Surrogate-model predictions for known or invented materials:

[ML-r2SCAN with HSE06 band edges] ZnAs₃ (Im3̄, No. 204), As-site vacancy, in the growth that favours it most (remark: further charges may be stable): formation energy with the Fermi level at midgap = 1.47 eV
[ML-r2SCAN+rVV10] amorphous Ga₂₁Sb₁₇Se₆₂ (remark: a learned potential made the glass): ΔE_form = -0.40 eV atom⁻¹
[ML-r2SCAN+rVV10] graphite–1L-PdS₂ interface: W_ad (unrelaxed) = 0.31 J m⁻²
[ML-r2SCAN meta-GGA] YAlF₆ (Fm3̄m, No. 225): shear modulus = 46.9 GPa